Machine-learning estimates, not calculations

| crystal | functional | remark | work of separation [J m-2] |
|---|---|---|---|
| FeNi3(100) (Pm-3m)/calcium oxide (100) (Fm-3m) interface | ML-predicted r²SCAN+rVV10 | this method failed a lab check: work of separation | 1.28 |
| lanthanum(0001) (P63/mmc)/Li2CeP2(0001) (P-3m1) interface | ML-predicted r²SCAN+rVV10 | this method failed a lab check: work of separation | 1.59 |